Properties predicted by machine learning (not first-principles results):

Formula & Theory & Remark & VBO (first layer relative to the second layer) [eV] \\
\hline
Cd$_{0.5625}$Zn$_{0.4375}$Se/GaSb$_{0.75}$P$_{0.25}$ heterojunction on Ge(110) & ML-HSE06 with spin–orbit coupling & this method failed a lab check & -1.5 \\
In$_{0.25}$Al$_{0.25}$Ga$_{0.5}$As/ZnSe heterojunction on ZnSe(001) & ML-HSE06 with spin–orbit coupling & this method failed a lab check & 0.9 \\
Ga$_{0.9375}$In$_{0.0625}$As/In$_{0.1875}$Al$_{0.8125}$As$_{0.5}$Sb$_{0.5}$ heterojunction on GaSb(001) & ML-HSE06 with spin–orbit coupling & this method failed a lab check & 0.3 \\
Si0.875Ge0.125/Si0.75Ge0.25 on AlAs(001) & ML-HSE06 with spin–orbit coupling & this method failed a lab check & -0.1 \\
Al$_{0.625}$Ga$_{0.375}$As$_{0.375}$Sb$_{0.625}$/Al$_{0.4375}$Ga$_{0.5625}$As$_{0.75}$Sb$_{0.25}$ heterojunction on InP(001) & ML-HSE06 with spin–orbit coupling & this method failed a lab check & 0.2 \\
In$_{0.0625}$Al$_{0.75}$Ga$_{0.1875}$As$_{0.75}$P$_{0.25}$/Ge heterojunction on Si$_{0.25}$Ge$_{0.75}$(001) & ML-HSE06 with spin–orbit coupling & this method failed a lab check & -1.1 \\
Al$_{0.1875}$In$_{0.8125}$As/InAs heterojunction on GaSb(110) & ML-HSE06 with spin–orbit coupling & this method failed a lab check & 0.0 \\
Cd$_{0.3125}$Hg$_{0.6875}$Te/Zn$_{0.25}$Cd$_{0.4375}$Mg$_{0.3125}$Te heterojunction on CdSe$_{0.5}$Te$_{0.5}$(110) & ML-HSE06 with spin–orbit coupling & this method failed a lab check & 0.7 \\
In$_{0.3125}$Ga$_{0.6875}$As$_{0.75}$Sb$_{0.25}$/In$_{0.9375}$Al$_{0.0625}$As$_{0.6875}$P$_{0.3125}$ heterojunction on InP(110) & ML-HSE06 with spin–orbit coupling & this method failed a lab check & 0.3 \\
Cd$_{0.5}$Mg$_{0.5}$S$_{0.4375}$Se$_{0.5625}$/Al$_{0.75}$In$_{0.25}$As heterojunction on InP(110) & ML-HSE06 with spin–orbit coupling & this method failed a lab check & -1.3 \\
Ga$_{0.5}$In$_{0.5}$As/Ga$_{0.0625}$In$_{0.9375}$As heterojunction on InAs(001) & ML-HSE06 with spin–orbit coupling & this method failed a lab check & 0.1 \\
Si0.84375Ge0.15625/Si0.96875Ge0.03125 on Si0.75Ge0.25(001) & ML-HSE06 with spin–orbit coupling & this method failed a lab check & 0.1 \\
ZnTe$_{0.1875}$Se$_{0.8125}$/Ge$_{0.1875}$Si$_{0.8125}$ heterojunction on Si$_{0.25}$Ge$_{0.75}$(001) & ML-HSE06 with spin–orbit coupling & this method failed a lab check & -0.5 \\
Al$_{0.9375}$In$_{0.0625}$P/GaP$_{0.6875}$As$_{0.3125}$ heterojunction on AlP(001) & ML-HSE06 with spin–orbit coupling & this method failed a lab check & -0.8 \\
In$_{0.375}$Al$_{0.1875}$Ga$_{0.4375}$As/AlP$_{0.3125}$As$_{0.6875}$ heterojunction on AlAs(110) & ML-HSE06 with spin–orbit coupling & this method failed a lab check & 0.7 \\
Zn0.5Mg0.5S/GaAs0.6875Sb0.3125 on GaAs(001) & ML-HSE06 with spin–orbit coupling & this method failed a lab check & -2.3 \\
In$_{0.1875}$Al$_{0.0625}$Ga$_{0.75}$As/Ga$_{0.25}$In$_{0.75}$P heterojunction on InP(001) & ML-HSE06 with spin–orbit coupling & this method failed a lab check & 0.4 \\
CdTe$_{0.125}$Se$_{0.875}$/In$_{0.0625}$Ga$_{0.9375}$As$_{0.125}$Sb$_{0.875}$ heterojunction on In$_{0.75}$Ga$_{0.25}$As(110) & ML-HSE06 with spin–orbit coupling & this method failed a lab check & -1.2 \\
In$_{0.3125}$Al$_{0.375}$Ga$_{0.3125}$Sb/Al$_{0.9375}$Ga$_{0.0625}$As$_{0.3125}$Sb$_{0.6875}$ heterojunction on InAs(001) & ML-HSE06 with spin–orbit coupling & this method failed a lab check & 0.5 \\
Ga$_{0.6875}$In$_{0.3125}$N/In$_{0.125}$Al$_{0.375}$Ga$_{0.5}$N heterojunction on ZnO(0001) & ML-HSE06 with spin–orbit coupling & this method failed a lab check & 0.4 \\
MgS0.3125Se0.6875/Al0.625Ga0.375As0.125Sb0.875 on InP(001) & ML-HSE06 with spin–orbit coupling & this method failed a lab check & -2.5 \\
Ga$_{0.75}$In$_{0.25}$Sb/In$_{0.625}$Al$_{0.375}$As$_{0.375}$Sb$_{0.625}$ heterojunction on InP(001) & ML-HSE06 with spin–orbit coupling & this method failed a lab check & 0.4 \\
Cd$_{0.375}$Hg$_{0.625}$Te/Mg$_{0.375}$Hg$_{0.625}$Te heterojunction on CdTe(110) & ML-HSE06 with spin–orbit coupling & this method failed a lab check & 0.2 \\
In$_{0.5}$Ga$_{0.5}$As$_{0.125}$P$_{0.875}$/ZnTe$_{0.4375}$S$_{0.5625}$ heterojunction on Si$_{0.75}$Ge$_{0.25}$(001) & ML-HSE06 with spin–orbit coupling & this method failed a lab check & 0.1 \\